Estimated by a model fitted to DFT

At the surrogate r2SCAN+rVV10 level, P-3m1 Ag2F(10-10) on P-6m2 NbN(10-12) shows a W$_{sep}$ of 4.08 J/m².